About these data: all values are estimated by a machine-learned model of the named method and are neither calculated nor measured. Some random noise has been added.

ML-predicted r2SCAN+rVV10 | Sn(100)/rock salt-type TaC(001) with an amount of F equivalent to 0.83 ML between film and substrate (remark: this method has passed no lab check, and failed one on pairs that react) | work of adhesion (energy per area to part the interface into relaxed surfaces, leaving the impurity where the energy is lower) | 0.7 J/m2
For the best-site segregation energy (interface minus semiconductor interior) for the ZrSi/Ge(001) interface with the S_Ge substitutional defect (remark: an idealized interface), the ML-predicted r2SCAN value is -2.9 eV.
Result for interstitial Co with the Cl_Se substitutional defect as its nearest neighbour in bulk 2H-WSe2, ML-predicted HSE06 level, neutral-pair binding energy: 0.61 eV.
Using ML-predicted r2SCAN, we find that the segregation energy (energy change on moving the dopant from inside the semiconductor to its most stable interface site) for an extra Li atom between lattice sites at the interface of Si(001) with an overlayer of BaGe6 (remark: an idealized interface) is -0.9 eV.
Method: ML-predicted r2SCAN+rVV10; property: work of adhesion (energy per area to part the interface into relaxed surfaces, leaving the impurity where the energy is lower); structure: an overlayer of Ir(111) on LaPO4(001) (monazite structure) with H impurities at 3.3e14 cm⁻² at the buried interface (remark: this method failed a lab check: a work of adhesion's change between two substrates); value: 0.5 J/m².
Estimated neutral-pair binding energy for a vacant O site next to substitutional Mn on the Ge site in GeO2 (P42/mnm) (ML-predicted HSE06): about 1.79 eV.
For the relaxed work of separation (cost per unit area of detaching the film, with the impurity on the more favourable face) for an interface holding 0.83 ML of N between Sn(100) and Ga2O3(100) (β-gallia structure) (remark: this method failed a lab check: a work of adhesion's change between two substrates), the ML-predicted r2SCAN+rVV10 value is about 0.69 J/m².
If ML-predicted r2SCAN+rVV10 is used for Pb(111) deposited over 1.0e15 H atoms per square centimetre on ruthenium diboride-type RuB2(110) (remark: this method has passed no lab check, and failed one on pairs that react), the resulting relaxed work of separation (cost per unit area of detaching the film, with the impurity on the more favourable face) is 0.6 J/m².
We report the ML-predicted HSE06 binding energy (neutral pair relative to its separate neutral parts, positive if bound) for a complex of one Nb atom in place of a host Si atom and Ni on a host lattice site at nearest-neighbour separation in silicon as 2.0 eV.
The ML-predicted r2SCAN functional places the segregation energy (dopant energy at the best interface site minus that inside the semiconductor) for TiCu on Ge(001) with the Ni interstitial at the interface (remark: an idealized interface) at about -2.7 eV.
Note on Be substituting for Si and the Hf interstitial in adjacent positions in the SiGe, ordered as zinc blende (the real alloy is random) lattice: pair binding energy (neutral charge states, negative if unbound) with ML-predicted HSE06 is about 2.23 eV.
This section concerns the Ga-on-Si substitution at the interface of SiGe(110) with an overlayer of ErS (remark: an idealized interface), whose dopant segregation energy (best interface site relative to the semiconductor interior, negative if the interface is preferred) in ML-predicted r2SCAN is -0.94 eV.
For the dopant segregation energy for W on SiGe(001) with In substituting for Si at the interface (remark: an idealized interface), the ML-predicted r2SCAN value is -0.54 eV.
